Estimated by a model fitted to DFT

According to estimated r2SCAN+rVV10, Rh(111) on NbSi2(11−21) (C40 structure) (remark: this method has passed no lab check, and failed one on pairs that react) has a work of separation of 5.21 J/m². According to estimated r2SCAN+rVV10, rhombohedral Bi4Se3(0001) grown on orthorhombic Al2TiO5(010) (remark: this method failed a lab check: work of separation) has a work of separation of 0.43 J/m². According to estimated r2SCAN+rVV10, hexagonal Nb2GaC(0001) grown on scheelite-type CaWO4(101) (remark: this method failed a lab check: work of separation) has a work of separation of 1.62 J/m². At the estimated r2SCAN+rVV10 level, AgMg(110) on top of ThO2(110) (remark: this method failed a lab check: a work of adhesion's change between two substrates) shows a work of separation of 0.97 J/m². At the estimated r2SCAN+rVV10 level, orthorhombic Ru5Si3(100) grown on monoclinic CuAl(10-1) shows a work of separation of 4.27 J/m². At the estimated r2SCAN+rVV10 level, CuPd(110) on top of WSi2(001) (remark: this method has passed no lab check, and failed one on pairs that react) shows a work of separation of 4.02 J/m². At the estimated r2SCAN+rVV10 level, Fe(110) on top of LaGaO3(100) (remark: this method failed a lab check: a work of adhesion's change between two substrates) shows a work of separation of 1.83 J/m². At the estimated r2SCAN+rVV10 level, Pt(001) on top of B-terminated W2B(001) (remark: this method has passed no lab check, and failed one on pairs that react) shows a work of separation of 4.87 J/m².